compound; space group; functional; result
(111) Li₂MgZnP₂ surface; I4̄2d; ML-r2SCAN; surface energy 0.7 J/m²
Bi₂CdS₄; R3̄m; ML-r2SCAN; incompressibility 31 GPa